Machine-learning estimates (not calculations).

## Ca6Zn16C [Im-3m], Zn vacancy (V_Zn) diffusion, path: the easiest
ML-r²SCAN on a learned potential's paths results
migration barrier: 0.40 eV

## ScAgSi [P-62m], neutral missing Ag atom (V_Ag), under silver-rich conditions
ML-r2SCAN results
formation energy: 1.41 eV

## Sc2GaN(10-10) slab [P6_3/mmc]
ML-r2SCAN results
work function: 3.15 eV

## Ca5Al3 [C2/m]
ML-HSE06 results
estimated band gap: 0.00 eV

## MgMoO4 [C2/m], Zn on Mg's site
ML-DD-RSH-CAM results
remark: further charges may be stable
transition level above valence band (0/-1): 6.39 eV

## Bi4PbSe6S2 [R3m], absolute temperature 300 K
ML-r²SCAN+rVV10 results
isotopically pure lattice thermal conductivity: 1.10 W/(m K)

## Co3AuIn2 [P4/mmm]
ML-r2SCAN results
bulk modulus: 126 GPa

## Si0.69Zr0.22Ca0.05Zn0.04O1.91 glass
ML-r²SCAN with HSE06's shift results
remark: a learned potential made the glass; this method failed a lab check
estimated Tauc gap: 5.93 eV

## TiPdGe–6H-SiC(0001) interface
ML-r²SCAN with HSE06 band edges results
remark: this method failed a lab check
electron barrier: 0.81 eV

## La6WO12 [P-421m], (110) surface
ML-r2SCAN results
surface energy: 0.92 J/m2

## tetragonal ZnGa2S4(100) on orthorhombic MgSiN2(010)
ML-r²SCAN+rVV10 with HSE06 band edges results
valence offset (film less substrate): -0.73 eV

## As0.38Te0.32S0.3 glass
ML-r²SCAN+rVV10 results
remark: a learned potential made the glass
Young's modulus: 17.5 GPa

## Ca2GaNbO6 [P2_1/c]
ML-HSE06 results
electronic permittivity: 4.16

## MgBeIr2Se3O3 [Cmcm], Be hopping between interstitial positions, path: the easiest
ML-r²SCAN on a learned potential's paths results
migration barrier: 0.88 eV

## CsScHg2Se4(001) slab [C2/m]
ML-r²SCAN+rVV10 results
ionization energy: 3.37 eV

## C [P6_3/mmc], dilute solid solution of platinum
ML-r²SCAN+rVV10 results
heat of solution from its element: 5.94 eV